Na$_6$Zn$_3$Ga$_6$Sn$_3$P$_{14}$ in I$\bar{4}$, tetragonal by ML-r²SCANh -> static permittivity 14.9
FeRhF$_6$ in R$\bar{3}$, rhombohedral by ML-r2SCAN -> static permittivity 7.0
Mg$_3$ZrTl$_9$Cl$_{19}$ in I4/mmm, tetragonal by ML-r²SCAN and r²SCAN+rVV10 -> static permittivity 18.3
Sn2(AgO4)Cl in Pna21 by ML-r²SCAN+U and HSE06 -> static permittivity 10.6
sodium nitrite in R3c, rhombohedral by ML-r2SCAN -> static permittivity 4.38
Li$_3$V$_5$O$_{10}$ in P$\bar{1}$, triclinic by ML-r²SCAN+U and PBEsol+U -> static permittivity 21.5
AgMgRhF$_6$ in P$\bar{3}$1c, trigonal by ML-r2SCAN -> static permittivity 5.38
RbInVBr$_6$ in P$\bar{3}$1c, trigonal by ML-r²SCAN+U+rVV10 and PBEsol+U -> static permittivity 5.73
RbNa2VO4 in P21/m by ML-r²SCAN+U, with HSE06's ε∞ -> static permittivity 6.9
H$_{30}$PtC$_{12}$S$_4$N$_4$O$_6$ in P$\bar{1}$, triclinic by ML-r²SCAN and r²SCAN+rVV10 -> static permittivity 4.49
Na6P4O10·4H2O in P-1 by ML-r2SCAN -> static permittivity 5.83
Ba$_9$Sr$_5$Eu$_6$N$_{10}$Cl$_{10}$ in R3, rhombohedral by ML-r2SCAN -> static permittivity 20.2
CaAl3Te6IrS2 in P1 by ML-r2SCAN -> static permittivity 13.7
Sm4Si2B2S13 in Pbam by ML-r2SCAN -> static permittivity 13.2
K$_2$Tl$_7$PdF$_{17}$ in Pbam, orthorhombic by ML-r²SCAN and HSE06 -> static permittivity 13.3
CuZn$_2$AlS$_4$ in I4mm, tetragonal by ML-r2SCAN -> static permittivity 8.4
LiMg2InS4 in I-42m by ML-r²SCAN and r²SCAN+rVV10 -> static permittivity 6.8
table salt in Fm$\bar{3}$m, cubic by ML-r2SCAN -> static permittivity 5.50
Pb2B2O5 in P1 by ML-r²SCAN and HSE06 -> static permittivity 14.1
Ba$_8$Sn$_4$TeSe$_3$S$_{12}$ in C2, monoclinic by ML-r²SCAN and r²SCAN+rVV10 -> static permittivity 13.5
Sr$_9$SnWC$_8$N$_{14}$ in P$\bar{4}$3m, cubic by ML-r2SCAN -> static permittivity 12.3
K$_2$CuP$_2$O$_7$ in Pnma, orthorhombic by ML-r2SCAN -> static permittivity 5.74
SCoO(PO$_4$) in P2$_1$/c, monoclinic by ML-r²SCAN+U and HSE06 -> static permittivity 5.98
La$_3$In$_5$SiS$_{14}$ in P4/nmm, tetragonal by ML-r²SCANh -> static permittivity 14.5
Cs2K5Mo3O13 in P2/c by ML-r²SCAN+U and HSE06 -> static permittivity 7.1
AgMg$_2$AlTe$_4$ in I$\bar{4}$2m, tetragonal by ML-r²SCAN and r²SCAN+rVV10 -> static permittivity 8.2
AuSiP in R3m, rhombohedral by ML-HSE06+D3 -> static permittivity 11.3
Ca$_3$H$_3$PbBr$_4$Cl in P$\bar{6}$2m, hexagonal by ML-r²SCAN and r²SCAN+rVV10 -> static permittivity 12.8
Ca$_2$MnZrO$_6$ in P2$_1$/c, monoclinic by ML-r²SCAN+U and HSE06 -> static permittivity 25.4
Ba$_2$DyTaO$_6$ in R$\bar{3}$, rhombohedral by ML-r2SCAN -> static permittivity 39.1
Bi$_5$Te$_3$As$_3$Se$_9$ in Pmm2, orthorhombic by ML-r²SCAN and r²SCAN+rVV10 -> static permittivity 120
RbPbAsO$_4$ in P2$_1$/m, monoclinic by ML-r²SCAN and PBEsol -> static permittivity 12.3